Values estimated by a neural network for real and hypothetical materials (not first-principles results):

Crystal	Space group	System	Method	Ionization energy [eV]
CsAsO2S	P-1, No. 2	(-111) face, from the bulk band edges	ML-r2SCAN+rVV10	6.02
K2MnSnBr6	Pnma, No. 62	(101) face, from the bulk band edges	ML-r2SCAN+U	5.81